Neural-network predictions for known or invented materials (not simulated directly)

When calcium magnesium silicide (CaMg₅Si₃) (No. 63) is calculated with ML-r²SCAN (remark: without LO-TO splitting), the highest-frequency Γ mode without LO–TO splitting is 363 cm-1. We ran ML-r²SCAN on rubidium tantalum oxide (Rb₃TaO₄) (No. 62) (remark: without LO-TO splitting) and found that its highest-frequency Γ mode without LO–TO splitting is 855 cm-1. When anhydrite III (calcium sulfate) (No. 180) is calculated with ML-r²SCAN (remark: without LO-TO splitting), the highest-frequency Γ mode without LO–TO splitting is 1214 cm-1. We ran ML-r²SCAN on Mg₃Te₂Se (No. 9) (remark: without LO-TO splitting) and found that its highest-frequency Γ mode without LO–TO splitting is 286 cm-1. We ran ML-r²SCAN on potassium gold antimonide (K₃Au₃Sb₂) (No. 166) (remark: without LO-TO splitting) and found that its highest-frequency Γ mode without LO–TO splitting is 189 cm-1. We ran ML-r²SCAN on Ti₄InAg₃Pt₄ intermetallic (No. 70) (remark: without LO-TO splitting) and found that its highest-frequency Γ mode without LO–TO splitting is 263 cm-1. We ran ML-r2SCAN+U on Ca3Fe2O6 (R-3m) (remark: without LO-TO splitting) and found that its highest-frequency Γ mode without LO–TO splitting is 707 cm-1. When Pd4AuZn3 (Imm2) is calculated with ML-r²SCAN (remark: without LO-TO splitting), the highest-frequency Γ mode without LO–TO splitting is 217 cm-1. When ScMn₄Cu₃Ge₂B (No. 44) is calculated with ML-r²SCAN (remark: without LO-TO splitting), the highest-frequency Γ mode without LO–TO splitting is 588 cm-1. We ran ML-r2SCAN+rVV10 on Sn4H4BrCsN2O3 (P21/c) (remark: without LO-TO splitting) and found that its highest-frequency Γ mode without LO–TO splitting is 3658 cm-1. When HgZnSi2As4 (I-4) is calculated with ML-r²SCAN (remark: without LO-TO splitting), the highest-frequency Γ mode without LO–TO splitting is 392 cm-1. When NbSbO₄ (No. 33) is calculated with ML-r2SCANh (remark: without LO-TO splitting), the highest-frequency Γ mode without LO–TO splitting is 929 cm-1.